{"formula": "R-3m YOF(0001) on P-3m1 BaMg2Bi2(0001)", "xc": "ML-r2SCAN+rVV10 with HSE06 band edges", "valence band step from the substrate to the film [eV]": -5.08}
{"formula": "SrTiO₃ (100)/BaMg₂As₂ (0001)", "xc": "ML-r2SCAN+rVV10 with HSE06 band edges", "valence band step from the substrate to the film [eV]": -2.86}